These calculated values have been blurred a little, so none is exact.

In the approximate DFT-r2SCAN description of Si0.5Ge0.5 on Ge(001) with a substitutional Ga impurity (Ge or Si site) at the interface (incorporated dose: 0.78x10^14 at/cm2) (remark: the alloy is an ordered stand-in), the energy of segregation from the germanium interior to the interface is about -0.03 eV.
The approximate DFT-r2SCAN GB segregation free energy for a solid solution of fluorine in palladium at a temperature of 700 K is -0.71 eV.
Result for K in Co at 400 K, approximate DFT-r2SCAN level, GB segregation free energy: about -2.88 eV.
The short answer is that the approximate r²SCAN+rVV10 with HSE06 band edges E_c − E_F at the interface for the WSSe monolayer (S side down)/IrTe2 interface (remark: this method failed a lab check: a barrier's change between two contacts, against spectra) is 0.57 eV.
Entry for vacancy-assisted diffusion of substitutional Be on Ga sites in zinc-blende GaSb (4- charge state) (remark: The guest and the vacancy have formal charges of one sign, so they may repel, and be kept together only by the definition): approximate DFT-HSE06 maximum saddle-point energy of jumps in which the solute moves = 2.17 eV.
For the vacancy–solute binding energy (positive values indicate attraction) of Sn migration by the vacancy mechanism in Pt (Fm-3m, fcc, on Pt's site, paired with a vacancy of Pt), approximate DFT-r2SCAN yields 0.2 eV.
Based on approximate r²SCAN+rVV10 with HSE06 band edges, the barrier height for electrons going from ZrSeS to Mo0.5W0.5S2 for Mo0.5W0.5S2 on ZrSeS is estimated at about 0.57 eV.
In approximate DFT-r2SCAN, the maximum saddle-point energy of jumps in which the solute moves associated with vacancy-assisted diffusion of substitutional Cl on O sites in β-Ga2O3 (3+ charge state) (remark: The guest and the vacancy have formal charges of one sign, so they may repel, and be kept together only by the definition) is 1.11 eV.
Turning to Fm-3m PtSn2(111) on Fd-3m C(111) (remark: this method failed a lab check: a barrier's change between two metals on one substrate), the approximate r²SCAN+rVV10 with HSE06 band edges E_F − E_v at the interface amounts to about 0.96 eV.
